Estimated by a model fitted to DFT

Within ML-predicted hybrid DFT (HSE06), a complex of S incorporated on the O sublattice and Si incorporated on the O sublattice in θ-alumina (remark: shallow levels aren't counted) is found to have a transition level above valence band (+2/0) of 2.81 eV.